ML-r2SCAN+rVV10 predicts that Ba2Zr6In10NCl35 [Cm] has a constant-volume specific heat capacity at 298 K of 0.388 kJ/(kg K).
ML-r2SCAN+rVV10 gives Ge2TiSe3 [P21/m] a constant-volume specific heat capacity at 298 K of 0.331 kJ/(kg K).
ML-r2SCAN meta-GGA gives Rb2ThTeO6 [Fm-3m] a constant-volume specific heat capacity at 298 K of 0.322 kJ/(kg K).
ML-r2SCAN meta-GGA predicts that SiAlF2 [R-3m] has a constant-volume specific heat capacity at 298 K of 0.873 kJ/(kg K).
ML-r2SCAN meta-GGA predicts that FeSiPt5S10 [P-1] has a constant-volume specific heat capacity at 298 K of 0.266 kJ/(kg K).
ML-r2SCAN+rVV10 predicts that ordered MgS0.5Se0.5 [I-42d] has a constant-volume specific heat capacity at 298 K of 0.561 kJ/(kg K).
ML-r2SCAN meta-GGA predicts that ordered ScGe0.75Si0.25 [P21/m] has a constant-volume specific heat capacity at 298 K of 0.433 kJ/(kg K).
ML-r2SCAN meta-GGA predicts that Mg2Al2Po5 [P-3m1] has a constant-volume specific heat capacity at 298 K of 0.191 kJ/(kg K).
ML-r2SCAN meta-GGA gives SrSc2Si2O8 [P-3c1] a constant-volume specific heat capacity at 298 K of 0.621 kJ/(kg K).
ML-r2SCAN meta-GGA predicts that ordered Cd0.8Mg0.2S [I-4m2] has a constant-volume specific heat capacity at 298 K of 0.361 kJ/(kg K).
ML-r2SCAN meta-GGA gives calcium sulphate [Cmce] a constant-volume specific heat capacity at 298 K of 0.719 kJ/(kg K).
ML-r2SCAN+U+rVV10 predicts that Fr3Cr2Br9 [P63/mmc] has a constant-volume specific heat capacity at 298 K of 0.235 kJ/(kg K).
ML-r2SCAN meta-GGA predicts that BaAlGe [P-6m2] has a constant-volume specific heat capacity at 298 K of 0.297 kJ/(kg K).
ML-r2SCAN+rVV10 gives InHgTeBr3 [Fd-3m] a constant-volume specific heat capacity at 298 K of 0.213 kJ/(kg K).
ML-r2SCAN meta-GGA gives BaSrSiO4 [P212121] a constant-volume specific heat capacity at 298 K of 0.416 kJ/(kg K).
ML-r2SCAN+rVV10 predicts that hafnium chloronitride [R-3m] has a constant-volume specific heat capacity at 298 K of 0.262 kJ/(kg K).
ML-r2SCAN meta-GGA predicts that Y6Ge4SiTe [Cmcm] has a constant-volume specific heat capacity at 298 K of 0.291 kJ/(kg K).
ML-r2SCAN meta-GGA gives YAuIn [F-43m] a constant-volume specific heat capacity at 298 K of 0.182 kJ/(kg K).
ML-r2SCAN meta-GGA predicts that KOs2As2 [I4/mmm] has a constant-volume specific heat capacity at 298 K of 0.204 kJ/(kg K).
ML-r2SCAN meta-GGA gives CaSrTiO4 [P212121] a constant-volume specific heat capacity at 298 K of 0.583 kJ/(kg K).
ML-r2SCAN meta-GGA predicts that MoNi3P2 [Pmc21] has a constant-volume specific heat capacity at 298 K of 0.394 kJ/(kg K).
ML-r2SCAN meta-GGA gives CdRh2As2 [I4/mmm] a constant-volume specific heat capacity at 298 K of 0.253 kJ/(kg K).
ML-r2SCAN meta-GGA gives Ba2CuGe2O7 [P-421m] a constant-volume specific heat capacity at 298 K of 0.398 kJ/(kg K).
ML-r2SCAN meta-GGA gives BaZn2 [P63/mmc] a constant-volume specific heat capacity at 298 K of 0.276 kJ/(kg K).
ML-r2SCAN meta-GGA predicts that Sc5RhSb3 [P63/mcm] has a constant-volume specific heat capacity at 298 K of 0.307 kJ/(kg K).
ML-r2SCAN+U predicts that InRhAsO6 [Fd-3m] has a constant-volume specific heat capacity at 298 K of 0.420 kJ/(kg K).
ML-r2SCAN+U gives YMnO2(BO3) [I-43d] a constant-volume specific heat capacity at 298 K of 0.560 kJ/(kg K).
ML-r2SCAN+rVV10 gives C2H6MnO6Sb2 [P-1] a constant-volume specific heat capacity at 298 K of 0.561 kJ/(kg K).
ML-r2SCAN+rVV10 gives C5H4O2N2 [P21] a constant-volume specific heat capacity at 298 K of 1.05 kJ/(kg K).
ML-r2SCAN meta-GGA gives Cs2SiPb [Cmcm] a constant-volume specific heat capacity at 298 K of 0.193 kJ/(kg K).
ML-r2SCAN meta-GGA predicts that Ba8Ag2Al [P-3] has a constant-volume specific heat capacity at 298 K of 0.206 kJ/(kg K).